Machine-learning estimates

SnSb₂Te₄(0001) deposited on Ba₂PdF₆(100) / ML-r²SCAN+rVV10 with HSE06 band edges / valence band discontinuity ΔEv (positive if higher in SnSb₂Te₄) 2.8 eV
β-Al₀.₇₅Ga₁.₂₅O₃–β-Al₁.₅In₀.₅O₃ heterointerface on β-Al₀.₇₅Ga₁.₂₅O₃(010) / an ML model of a dielectric-dependent hybrid+SOC (remark: this method failed a lab check) / valence band discontinuity ΔEv (positive if higher in β-Al₀.₇₅Ga₁.₂₅O₃) 0.2 eV